ML estimates for real and hypothetical materials:

With ML-r²SCAN+rVV10, we obtain for Fd-3m HfMo2(111) on C2/c Ba2ZnO3(010) (remark: this method failed a lab check) an interface separation energy of 1.5 J/m2. With ML-r²SCAN+rVV10, we obtain for IrO2(100) (P42/mnm) deposited on SrO(100) (Fm-3m) (remark: this method failed a lab check) an interface separation energy of 0.9 J/m2. Calculations on WSe2(0001) (P63/mmc) deposited on TiSi(110) (Pnma) with ML-r²SCAN+rVV10 (remark: this method failed a lab check) yield an interface separation energy of 0.6 J/m2. With ML-r²SCAN+rVV10, we obtain for Zr(0001) (P63/mmc) deposited on CdSe(10-10) (P63mc) (remark: this method failed a lab check) an interface separation energy of 2.1 J/m2. Calculations on Os(10-10) (P63/mmc) deposited on SnF4(001) (I4/mmm) with ML-r²SCAN+rVV10 (remark: this method failed a lab check) yield an interface separation energy of 0.6 J/m2. With ML-r²SCAN+rVV10, we obtain for Fm-3m YSe(100) on R-3m RbDyO2(10-14) (remark: this method failed a lab check) an interface separation energy of 0.7 J/m2. Calculations on Pa-3 PdAs2(100) on Cmcm NiB(010) with ML-r²SCAN+rVV10 (remark: this method failed a lab check) yield an interface separation energy of 1.8 J/m2. With ML-r²SCAN+rVV10, we obtain for HfSiO4(101) (I41/amd) deposited on CaGa4O7(100) (C2/c) (remark: this method failed a lab check) an interface separation energy of 2.2 J/m2. Calculations on TiN(100) (Fm-3m) deposited on FeSn(0001) (P6/mmm) with ML-r²SCAN+rVV10 (remark: this method failed a lab check) yield an interface separation energy of 1.9 J/m2. Calculations on P6/mmm AlB2(0001) on P4mm BaTiO3(100), fit 3 with ML-r²SCAN+rVV10 (remark: this method failed a lab check) yield an interface separation energy of 1.5 J/m2. Calculations on MoP(10-10) (P-6m2) deposited on TaIr3(100) (Pm-3m) with ML-r²SCAN+rVV10 (remark: this method failed a lab check) yield an interface separation energy of 5.0 J/m2. With ML-r²SCAN+rVV10, we obtain for I4/mmm SnF4(001) on F-43m InAs(110) (remark: this method failed a lab check) an interface separation energy of 0.4 J/m2. Calculations on CuAlS2(101) (I-42d) deposited on SiO2(100) (P41212) with ML-r²SCAN+rVV10 (remark: this method failed a lab check) yield an interface separation energy of 2.1 J/m2. Calculations on Y2BiO2(101) (I4/mmm) deposited on OsAs2(010) (Pnnm) with ML-r²SCAN+rVV10 (remark: this method failed a lab check) yield an interface separation energy of 1.1 J/m2. Calculations on CdS(10-10) (P63mc) deposited on ThSe2(100) (Pnma) with ML-r²SCAN+rVV10 (remark: this method failed a lab check) yield an interface separation energy of 0.5 J/m2. Calculations on F-43m CuI(110) on R-3m BaGeF6(01-12) with ML-r²SCAN+rVV10 (remark: this method failed a lab check) yield an interface separation energy of 0.2 J/m2. With ML-r²SCAN+rVV10, we obtain for P63/mmc MnTe(0001) on P4/nmm LaCuOS(102), fit 3 (remark: this method failed a lab check) an interface separation energy of 0.4 J/m2. Calculations on Cc Cu2SiSe3(010) on I-42d CuInSe2(101) with ML-r²SCAN+rVV10 (remark: this method failed a lab check) yield an interface separation energy of 0.6 J/m2. Calculations on MoTe2(0001) (P63/mmc) deposited on Al5C3N(0001) (P63/mmc) with ML-r²SCAN+rVV10 (remark: this method failed a lab check) yield an interface separation energy of 0.4 J/m2. Calculations on Na(100) (Im-3m) deposited on Hf2S(0001) (P63/mmc) with ML-r²SCAN+rVV10 (remark: this method failed a lab check) yield an interface separation energy of 1.5 J/m2. Calculations on P-3m1 PdTe2(0001) on Pm-3n V3Si(100) with ML-r²SCAN+rVV10 (remark: this method failed a lab check) yield an interface separation energy of 2.5 J/m2. Calculations on I-42d ZnGeAs2(100) on Fd-3m Ge(100) with ML-r²SCAN+rVV10 (remark: this method failed a lab check) yield an interface separation energy of 1.5 J/m2. Calculations on PdTe(0001) (P63/mmc) deposited on CaGeN2(101) (I-42d) with ML-r²SCAN+rVV10 (remark: this method failed a lab check) yield an interface separation energy of 1.5 J/m2. With ML-r²SCAN+rVV10, we obtain for LaS(100) (Fm-3m) deposited on KMnF3(100) (Pm-3m) (remark: this method failed a lab check) an interface separation energy of 1.2 J/m2.